Machine-learning estimates, not calculations

Crystal & Symmetry & System & Method & Remark & Result \\
\hline
α-Al2O3 & - & Fe occupying one Al site directly beside the F_O substitutional defect & ML-estimated HSE06 & - & energy lowering upon pairing, F_O(+1) + Fe_Al(0) → F_O–Fe_Al(+1) 0.13 eV \\
wurtzite GaN & - & one Li atom in place of a host Ga atom next to Lu on the Ga sublattice & ML-predicted HSE06 & - & binding energy (attraction positive) for Li_Ga(+1) + Lu_Ga(0) → Li_Ga–Lu_Ga(+1) 0.35 eV \\
zinc-blende InP & - & F_P substitutional defect directly beside the Mn interstitial & ML-predicted HSE06 & - & Fermi-level-dependent binding energy at mid-gap 0.39 eV \\
w-AlN & - & Sr_Al substitutional defect directly beside the Ti_Al substitutional defect & ML-predicted HSE06 & shallow levels aren't counted & -1/-2 level relative to the VBM 5.5 eV \\
rock-salt MgO & - & nearest-neighbor pair of a V_Mg vacancy and substitutional S on the O sublattice & estimated HSE06 & - & neutral complex dissociation energy 3.45 eV \\
diamond cubic Si & Fd-3m & first-neighbour pair formed by the Na interstitial and the Be-on-Si substitution & estimated HSE06 & - & binding energy at E_F = the valence band's top 0.95 eV \\
bixbyite In2O3 & - & one Cr atom in an interstitial position as a nearest neighbour of one Cl atom in an interstitial position & surrogate HSE06 & - & pair binding energy at total charge +1 0.51 eV \\
zinc-blende ZnTe & - & Pd(i) in the +2 charge state & ML-estimated r2SCAN & - & migration barrier 0.64 eV \\
GaSb & - & Ge_Ga–V_Ga pair [+2], zinc-blende & ML-predicted HSE06 & - & migration barrier 2.04 eV \\
BAs & - & +1 state of mobile interstitial H, zinc-blende & surrogate r2SCAN & - & kinetic barrier to long-range diffusion 0.59 eV \\
YOF & R-3m & interstitially diffusing S carrying total charge 0, rhombohedral & ML-predicted r2SCAN & - & diffusion barrier 1.38 eV \\
fluorite CaF2 & - & Br_int [+1] & ML-predicted HSE06 & - & migration barrier 1.18 eV \\
4H-SiC & - & Sn on Si's site next to interstitial O & surrogate HSE06 & shallow levels aren't counted & position of the +1/0 level above the VBM 0.39 eV \\
HfO2 & Pca21 & Sc on Hf's site next to Se on O's site & estimated HSE06 & - & binding energy evaluated at the host's own trapped hole's level 1.72 eV \\
ZrO2 & - & Co interstitial carrying total charge +2, tetragonal & surrogate r2SCAN & - & migration enthalpy 2.37 eV \\
hcp Ru & - & Ru-site W with an adjacent Ru vacancy & ML-estimated r2SCAN & - & migration barrier 2.49 eV \\
Hf0.5Zr0.5O2 in hafnia's polar orthorhombic form, with Hf and Zr in alternate (001) planes & - & substitutional scandium on the hafnium sublattice beside substitutional silver on the zirconium sublattice & ML-estimated HSE06 & shallow levels aren't counted & -3/-4 ionization level above the VBM 2.06 eV \\
beta-Ga2O3 & C2/m & Sr on the Ga sublattice adjacent to the In-on-Ga substitution & estimated HSE06 & - & binding energy (positive if they attract) (In_Ga(0) + Sr_Ga(-1) → In_Ga–Sr_Ga(-1)) -0.04 eV \\
rutile GeO2 & - & Mg substituting for Ge adjacent to the Ca_Ge substitutional defect & ML-HSE06 & - & fixed-charge binding energy for Ca_Ge(+1) + Mg_Ge(0) → Ca_Ge–Mg_Ge(+1) 1.82 eV \\
SiO2 & P3221 & As migration by the vacancy mechanism, α-quartz, on O's site, paired with a vacancy of O, charge -1 & ML-r2SCAN & - & migration barrier 4.4 eV \\
litharge-type SnO & - & complex of substitutional Ga on the Sn sublattice and Si substituting for Sn & surrogate HSE06 & shallow levels aren't counted & ε(+1/0) referenced to the valence band edge 0.2 eV \\
ZnO & - & Co in interstitial configuration carrying total charge 0, wurtzite & estimated r2SCAN & - & long-range migration barrier 0.43 eV \\
alpha-Ge & - & P on Ge's site next to interstitial Cu & ML-estimated HSE06 & - & binding energy (positive if they attract) (between neutral defects) 0.12 eV \\
anatase TiO2 & I41/amd & Ca on Ti's site next to interstitial K & surrogate HSE06 & - & binding energy, neutral complex from neutral partners 2.51 eV \\